Estimated by a model fitted to DFT

At the surrogate r2SCAN level, Al on interstitial sites carrying total charge +1 in ZrO2 (monoclinic) shows a hopping barrier for long-range diffusion of 2.46 eV.
According to ML-HSE06, Pd_int^+2 in ZrSiO4 (space group I41/amd) (zircon-type) has a diffusion barrier of 0.88 eV.
According to ML-r2SCAN, interstitial scandium diffusion in SiC (space group P63mc) (4H, charge +3) has a long-range migration barrier of 2.32 eV.
According to ML-predicted r2SCAN, interstitial Ge atoms carrying total charge 0 in zinc-blende InP has an activation energy for migration of 0.83 eV.
According to estimated r2SCAN, Br_i carrying total charge +1 in SiO2 (α-quartz) has a diffusion barrier of 0.42 eV.
At the surrogate HSE06 level, the +1 state of Te_C–V_C pair in diamond shows a rate-limiting migration barrier of 10.71 eV.
According to surrogate r2SCAN, Cr migration by the interstitial mechanism in LaAlO3 (space group R-3c) (rhombohedral, charge 0) has a rate-limiting migration barrier of 1.39 eV.
According to ML-predicted HSE06, B(i)^-1 in GeO2 (rutile) has a migration barrier of 1.88 eV.